La2PdO5 [I4/m] / ML-r2SCAN / transverse contraction ratio: 0.321
AlNi2NF4 [Fd-3m] / ML-r2SCAN / transverse contraction ratio: 0.303